Estimates for ideal, clean interfaces

I-4 Ti3Ge(101) on Pm-3m BaMoO3(111) by surrogate r2SCAN+rVV10 → separation work 3.26 J m⁻²